Approximate values from a learned model for known or invented materials (not simulated directly)

ML-DD-r2SCANH with spin-orbit coupling run on Mg2BAsN4 (No. 10) finished: Eg^dir − Eg (DD-r2SCANH) = 0.074 eV